Surrogate-model predictions

| Compound | Theory | Remark | Work of separation [J/m²] |
|---|---|---|---|
| MgV₂O₆(001) deposited on Ca₄As₂O(001) | ML-predicted r2SCAN+rVV10 | - | 1.61 |
| MgTe(101̄0) deposited on Se(101̄0) | ML-predicted r2SCAN+rVV10 | - | 0.26 |
| R-3m Bi(0001) on F-43m InAs(111)A | ML-predicted r2SCAN+rVV10 | this method failed a lab check: work of separation | 0.45 |
| I4/mmm NbGa3(101) on I4/mcm Zr2Ni(211) | ML-predicted r2SCAN+rVV10 | - | 3.6 |